Please note that all values here are machine-learned estimates of the indicated method's results, not actual calculations or measurements. Some random noise has been added.

For the segregation energy (final minus initial energy as the dopant leaves the semiconductor interior for the best interface site) for Co at an interstitial site at the interface of Ge(001) with an overlayer of LaSi (remark: an idealized interface), the ML-r2SCAN value is about -1.88 eV.
We report the ML-r2SCAN interface segregation energy for a substitutional Sb atom at an interface site in the Pd2B/Si(001) stack (remark: an idealized interface) as about -0.8 eV.
Based on ML-r2SCAN, the interface segregation energy (referenced to the dopant inside the semiconductor, negative if the best interface site attracts it) for a substitutional P atom sitting between the Pb (fcc) film and the Ge(001) surface (remark: an idealized interface) is estimated at -1.40 eV.
For the minimum segregation energy (interface minus semiconductor interior, at the most favourable site) for a single Fe interstitial at the interface between LaSn3 and SiGe(110) (remark: an idealized interface), the ML-r2SCAN value is -1.23 eV.
If ML-r2SCAN is used for one Ge atom in place of a host Si atom at the Si(001) face beneath a layer of amorphous Al0.6Ti0.4O1.7 (remark: an idealized interface; a learned potential made the glass), the resulting segregation energy (energy change on moving the dopant from inside the semiconductor to its most stable interface site) is 0.02 eV.
Here the best-site segregation energy for substitutional In at the buried interface of Lu-covered SiGe(001) (remark: an idealized interface) is given by ML-r2SCAN as 0.0 eV.
Based on ML-r2SCAN, the dopant segregation energy (positive if the dopant prefers the semiconductor interior to every interface site) for one Li atom in an interstitial position at the interface that Si(001) forms with amorphous Ta0.9Nb0.1O2.5 (remark: an idealized interface; a learned potential made the glass) is estimated at about -1.6 eV.
[ML-r2SCAN] The interface segregation energy (lowest-energy interface site minus semiconductor bulk site) for the Mo_i defect in the interfacial region of Ta2Co/Si(111) (remark: an idealized interface) is -2.2 eV.
Within ML-r2SCAN, the interfacial segregation energy for an extra C atom between lattice sites at the boundary between Si(110) and a film of CaSi (remark: an idealized interface) comes to about -1.6 eV.
This section concerns interstitial Ru at the buried interface of MoAl5-covered Si(111) (remark: an idealized interface), whose segregation energy (minimum dopant energy over interface sites minus its energy within the semiconductor) in ML-r2SCAN is about -3.4 eV.
Note that the ML-r2SCAN segregation energy (final minus initial energy as the dopant leaves the semiconductor interior for the best interface site) for substitutional S on the Si site at the junction of amorphous Sc2O3 and Si3Ge(001) (remark: an idealized interface; a learned potential made the glass) is -1.6 eV.
[ML-r2SCAN] The segregation energy (dopant energy at the best interface site minus that inside the semiconductor) for one Cr atom in an interstitial position at the junction of Ta3Au and Si(110) (remark: an idealized interface) is -3.1 eV.
We consider Ga occupying one Si site placed at the Ti3Au-on-Si(001) interface (remark: an idealized interface), for which the ML-r2SCAN interface segregation energy (referenced to the dopant inside the semiconductor, negative if the best interface site attracts it) is -0.79 eV.
Modelling BeAu on Si(001) with one O atom in an interstitial position at the interface (remark: an idealized interface) with ML-r2SCAN, one finds that the interface segregation energy is -1.3 eV.
The ML-r2SCAN result for the segregation energy (energy change on moving the dopant from inside the semiconductor to its most stable interface site) of the Ga-on-Si substitution at the interface of Si(111) with an overlayer of TaN (remark: an idealized interface) is -0.9 eV.
The short answer is that the ML-r2SCAN interface segregation energy (lowest-energy interface site minus semiconductor bulk site) for F at an interstitial site located at the Ge(110)/PtSi boundary (remark: an idealized interface) is about -0.6 eV.
If ML-r2SCAN is used for Ge occupying one Si site at the junction of NbIr and Si(110) (remark: an idealized interface), the resulting segregation energy per atom (most stable interface position minus a position inside the semiconductor) is 0.1 eV.
Question: For the La (fcc)/Ge(110) heterointerface hosting substitutional Al (remark: an idealized interface), what is the interfacial segregation energy (energy at the preferred interface site, taking the semiconductor interior as zero) in ML-r2SCAN? Answer: about -0.63 eV.
